| formula | method | remark | result |
|---|---|---|---|
| GaAs0.8125P0.1875/In0.4375Ga0.5625P on In0.25Ga0.75As(001) | ML-HSE06 + SOC | this method failed a lab check | electron barrier from GaAs0.8125P0.1875 into In0.4375Ga0.5625P 0.15 eV |
| AlxGa1−xAs (x = 0.5)/In0.0625Al0.25Ga0.6875As0.4375Sb0.5625 interface, strained to GaP0.375Sb0.625 (110) | ML-HSE06 + SOC | this method failed a lab check | electron barrier from Al0.5Ga0.5As into In0.0625Al0.25Ga0.6875As0.4375Sb0.5625 0.20 eV |
| AlAs/Zn0.9375Cd0.0625S0.8125Te0.1875 on GaAs(110) | ML-HSE06 + SOC | this method failed a lab check | electron barrier from AlAs into Zn0.9375Cd0.0625S0.8125Te0.1875 -0.26 eV |
| AlxGa1−xAs (x = 0.125)/AlAs interface, strained to Ge (110) | ML-HSE06 + SOC | this method failed a lab check | electron barrier from Al0.125Ga0.875As into AlAs 0.00 eV |